Machine-learning estimates, not calculations

Calculations on Cd on Hf's site next to Na on Hf's site in monoclinic HfO2 (space group P21/c) with surrogate HSE (remark: shallow levels aren't counted) yield a (3−/2−) charge transition level above the VBM of 1.59 eV.

With surrogate HSE, we obtain for a pair made of the N vacancy and Ga substituting for N in AlN (aluminum nitride) a binding energy of the complex (> 0 is attractive) for (Ga_N–V_N) (q = -2) from Ga_N (q = -2) + V_N (q = 0) of 1.61 eV.

Calculations on a pair made of an O interstitial and Li substituting for Zr in HfZrO4 (HZO) (space group Pc) (modeled as an ordered alloy) with estimated HSE yield a binding energy of the complex (> 0 is attractive) for (Li_Zr–O_i) (q = +1) from Li_Zr (q = 0) + O_i (q = +1) of 2.14 eV.

With estimated HSE, we obtain for Ta on In's site next to interstitial N in InGaZnO4 (space group P2/m) (an ordered alloy) a binding energy of the complex (> 0 is attractive) for (Ta_In–N_i) (q = +3) from Ta_In (q = +2) + N_i (q = +1) of -0.48 eV.

With ML-estimated r²SCAN, we obtain for Sb migration by the interstitial mechanism in ZrSiO4 (space group I41/amd) (zircon-type, charge +1) a migration barrier of 0.42 eV.

Calculations on a pair made of Zn substituting for W and Se substituting for S in tungstenite (tungsten disulphide) (space group P6_3/mmc) with surrogate HSE (remark: shallow levels aren't counted) yield a (2−/−) charge transition level above the VBM of 0.72 eV.

Calculations on a pair made of F in an interstitial position and Hf substituting for In in InP (indium(III) phosphide) with ML-estimated HSE (remark: shallow levels aren't counted) yield a (0/2+) charge transition level above the VBM of 0.04 eV.

Calculations on Ni migration by the interstitial mechanism in TiO2 (space group P42/mnm) (rutile, charge 0) with ML-predicted HSE yield a migration barrier of 0.45 eV.